Surrogate-model predictions

At the ML-estimated r2SCAN level, Hf interstitial [+2] in wurtzite AlN shows a migration barrier of 1.95 eV.

According to surrogate HSE06, a nearest-neighbor pair of Mg at a La site and Be in place of one La atom in hexagonal La2O3 has a charge-neutral pair binding energy of 0.77 eV.

According to ML-predicted HSE06, W in interstitial configuration with charge +3 in germanium has a diffusion barrier of 1.46 eV.

At the ML-HSE06 level, O-site P with an adjacent O vacancy in the -1 charge state in wurtzite BeO shows a rate-limiting migration barrier of 5.49 eV.

At the estimated HSE06 level, B on Si's site next to interstitial Fe in 4H-SiC shows a defect-pair binding energy for B_Si(-1) + Fe_i(+2) → B_Si–Fe_i(+1) of 2.37 eV.

According to estimated HSE06, a nearest-neighbor pair of interstitial Fe and Zr on the Sc site in bixbyite Sc2O3 has a binding energy associated with Zr_Sc(+1) + Fe_i(+2) → Zr_Sc–Fe_i(+3) of -0.45 eV.

According to ML-predicted r2SCAN, interstitially diffusing Be in charge state +2 in C (space group Fd-3m) (diamond-cubic) has a long-range migration barrier of 1.05 eV.

According to ML-estimated HSE06, substitutional yttrium on the aluminum sublattice beside substitutional titanium on the aluminum sublattice in θ-Al2O3 (remark: shallow levels aren't counted) has a +1/0 thermodynamic level (from VBM) of 3.72 eV.

According to ML-predicted HSE06, a complex of Si on the O sublattice and Ga occupying one Zr site at nearest-neighbour separation in monoclinic ZrO2 has a neutral-state association energy of 4.12 eV.

At the surrogate HSE06 level, one Li atom in an interstitial position and interstitial O side by side in beta-Si3N4 (remark: shallow levels aren't counted) shows a transition level above valence band (+1/-1) of 1.67 eV.

According to ML-estimated r2SCAN, mobile interstitial I in charge state +3 in MgO (rock-salt) has a kinetic barrier to long-range diffusion of 2.43 eV.

At the ML-predicted r2SCAN level, the Au interstitial [+1] in orthorhombic YF3 shows a migration barrier of 1.11 eV.

According to ML-predicted HSE06, S on Mo's site next to Zn on Mo's site in 2H-MoS2 (remark: shallow levels aren't counted) has a location of ε(-2/-3) above the valence band edge of 1.12 eV.

According to ML-predicted HSE06, Sr occupying one Sn site directly beside H at an interstitial site in rutile SnO2 (space group P42/mnm) has an association energy for Sr_Sn(-1) + H_i(+1) → Sr_Sn–H_i(0) of 1.08 eV.

At the ML-r2SCAN level, interstitial Sn atoms carrying total charge +2 in ZrSiO4 (space group I41/amd) (zircon-type) shows a migration barrier of 0.81 eV.

At the surrogate r2SCAN level, interstitial chromium diffusion in ZnSe (space group F-43m) (zinc-blende, charge +1) shows a migration barrier of 0.42 eV.

At the surrogate HSE06 level, a silicon atom occupying an indium site next to interstitial oxygen in zinc-blende InP (space group F-43m) shows a binding energy (positive if they attract) (Si_In(+1) + O_i(0) → Si_In–O_i(+1)) of 0.45 eV.

According to ML-estimated HSE06, O on Si's site next to Te on Si's site in diamond cubic Si (remark: shallow levels aren't counted) has a ε(+2/+1) above the valence band maximum of 0.34 eV.

At the ML-estimated HSE06 level, F on interstitial sites, q = +1 in ZnO (space group P63mc) (wurtzite) shows an energy barrier for diffusion (excluding formation) of 1.82 eV.

According to ML-estimated HSE06, the B_Si-N_i pair in alpha-quartz SiO2 (remark: shallow levels aren't counted) has a thermodynamic charge transition level (-1/-2) from the valence band of 5.56 eV.

According to surrogate HSE06, the Br_As-Te_As complex in cubic AlAs has a binding energy (positive if they attract) (between neutral defects) of 0.2 eV.

At the ML-estimated HSE06 level, Ag on Hf's site next to interstitial Cr in monoclinic HfO2 shows a binding energy of the complex formed via Ag_Hf(-2) + Cr_i(+3) → Ag_Hf–Cr_i(+1) of 3 eV.

According to ML-estimated HSE06, S migration by the interstitial mechanism in GaN (space group P63mc) (wurtzite, charge +2) has a migration enthalpy of 1.38 eV.

At the ML-predicted HSE06 level, Cl on Sb's site next to Na on Ga's site in cubic GaSb shows a binding energy (positive if they attract) (Cl_Sb(+2) + Na_Ga(-2) → Cl_Sb–Na_Ga(0)) of 1.85 eV.

According to ML-predicted r2SCAN, interstitial B carrying total charge +3 in bixbyite Y2O3 has a migration barrier of 1.73 eV.

At the surrogate HSE06 level, K at a Ga site next to interstitial H in crystalline InGaZnO4, with Ga and Zn ordered in rows shows a binding energy when E_F lies at mid-gap of 1.33 eV.

At the ML-estimated HSE06 level, a complex of an oxygen atom occupying a phosphorus site and titanium replacing a gallium atom in zinc-blende GaP (space group F-43m) shows a Fermi-level-dependent binding energy at the valence band's top of 0.02 eV.

At the ML-r2SCAN level, the -1 state of the Ga interstitial in fluorite CaF2 shows a diffusion barrier of 0.74 eV.

According to surrogate HSE06, C substituting for B next to a Ca_B substitution in hexagonal BN has a reaction energy gain for C_B(0) + Ca_B(-1) → C_B–Ca_B(-1) of 0.74 eV.

At the ML-HSE06 level, As on O's site next to Ta on Hf's site in HfZrO4 (space group Pc) (an ordered alloy) (remark: shallow levels aren't counted) shows a transition level above valence band (+2/0) of 2.29 eV.

According to ML-predicted r2SCAN, the -2 state of O(As) diffusing via V(As) in zinc-blende GaAs has an activation energy for migration of 2.75 eV.

At the ML-estimated HSE06 level, one Sc atom in place of a host Ga atom with one Na atom in place of a host Ga atom as its nearest neighbour in β-Ga2O3 shows a neutral complex dissociation energy of 0.17 eV.